Predictions of a model fitted to DFT for real and hypothetical materials

Compound & Symmetry & Case & Theory & Remark & Result \\
\hline
Mn3Na2O7 & P2_1/m & - & ML-r2SCANh & without LO-TO splitting & ω_max(Γ) 745 cm^-1 \\
La2LiO6V & P2_1/c & - & ML-r2SCANh & - & low-frequency dielectric constant 42.2 \\
Ag2GeS2Te2Zn & C2 & H(i) center & an ML model of the study of a defect (r2SCAN+rVV10, against HSE06's band edges) & further charges may be stable & ΔHf of the defect at EF = E_VBM + Eg/2 in its most favorable growth limit 1.36 eV \\
(42-1)-oriented Cu3O4Rb2 surface & C2/c & - & ML-r2SCAN & - & ionization potential 3.15 eV \\
Hf3Zr/a-Al2O3 interface & - & - & ML-r2SCAN & a learned potential made the glass; this method failed a lab check & effective metal work function 3.67 eV \\
Pd & Fm-3m & dilute Sb solute & ML-r2SCAN & - & enthalpy of solution from the pure element -1.73 eV \\
B8C4Nb2TiV9 & Cmmm & - & ML-r2SCAN & - & formation energy from the elements -0.80 eV/atom \\
(001)-oriented NbOsTi4 surface & C2/m & - & ML-r2SCAN & - & work function Φ 3.50 eV \\
AlPtScSi & C2/m & - & ML-r2SCAN & - & electron-phonon resistivity at 300 K 25.7 μΩ cm \\
Y7Ga7BN15 & Cc & - & ML-r2SCAN & - & bulk modulus B 147 GPa \\
Li2ZrO3 & Fddd & - & ML-r2SCAN & without LO-TO splitting & ω_max(Γ) 697 cm^-1 \\
WPtP & P63mc & - & ML-r2SCAN & - & formation energy from the elements -0.24 eV/atom \\
ISSr & Pnnm & - & ML-r2SCAN & - & bulk modulus B 22.6 GPa \\
F6Fr2KMo & P-6 & - & ML-GW (G₀W₀@r2SCAN) & - & predicted band gap 5.30 eV \\
F2O3Sr2Ti & P4/nmm & Ga(Ti) center & ML-DD-RSH-CAM & further charges may be stable & acceptor ionization energy (0/-1) 2.06 eV \\
BiGeMn & F-43m & - & ML-r2SCAN & - & modulus of rigidity 11.9 GPa \\
O4PbSn & Cmmm & Pb_Sn + Sn_Pb antisite pair, charge: 0 & ML-r2SCAN & - & formation energy of a close antisite pair 0.12 eV \\
Hf3ZnCo8 & R3m & - & ML-r2SCAN & - & plasma frequency ωp 2.76 eV \\
crystalline Zr3Hf/a-ZrO2 interface & - & - & ML-r2SCAN & a learned potential made the glass & unrelaxed work of separation 4.42 J/m2 \\
Ba2Sc2O5 & C2/c & (310) surface & ML-r2SCAN & - & surface energy σ 0.88 J/m2 \\
F14La2Mn5O4 & R3m & - & ML-r2SCAN+U and HSE06 & - & low-frequency dielectric constant 10.5 \\
B5ClMg8N10 & Imma & Si(N) center & ML-r2SCAN with HSE06 band edges & further charges may be stable & ε(+1/0) − Ev 1.89 eV \\
copper molybdate & P2/c & neutral V(Cu) center, under copper-rich conditions & ML-r2SCAN & - & E_f 3.36 eV \\
Y3Ge5(010) [Fdd2]/yttrium dihydride (111) [Fm-3m] interface & - & - & ML-r2SCAN+rVV10 & this method failed a lab check & separation work 1.43 J/m2 \\
In0.625Al0.375As0.9375P0.0625/AlP on GaAs(001) & - & - & ML-HSE06 with spin–orbit coupling & this method failed a lab check & valence band discontinuity ΔEv (positive if higher in In0.625Al0.375As0.9375P0.0625) 0.88 eV \\
HgO16Ta2Ti2Zr3 & Pna2_1 & - & ML-r2SCAN & - & bulk modulus B 185 GPa \\
C2N2S2Sr & R3c & - & ML-r2SCAN & - & low-frequency dielectric constant 6.9 \\
Fe2Rh5Si & Pbam & - & ML-r2SCAN & - & formation energy from the elements -0.39 eV/atom \\
Bi2Pb4SeSn & P2/m & - & ML-HSE06 & - & predicted band gap 0.00 eV \\
melt-quenched amorphous S-Ge-As-Si-Se (22 at.% Ge, 16 at.% As, 10 at.% Si and 10 at.% Se, balance S) & - & - & ML-HSE06 & a learned potential made the glass & predicted band gap Eg excluding band-tail states 2.41 eV \\
InNb6O8Sn4Zr4 & P2/m & - & ML-r2SCAN & - & formation energy from the elements -1.90 eV/atom \\
(11-20)-oriented selenium tetrafluoride surface & R3m & - & ML-r2SCAN+rVV10 & - & surface energy σ 0.16 J/m2 \\